Machine-learning estimates, not calculations

## polar orthorhombic HfO2, S_O-Na_i pair
estimated HSE06 results
pair binding energy at total charge +3: -0.14 eV

## 4H-SiC, nearest-neighbor pair of antimony substituting for silicon and oxygen in place of one carbon atom
ML-predicted HSE06 results
energy released by the reaction O_C(+1) + Sb_Si(+1) → O_C–Sb_Si(+2): 0.32 eV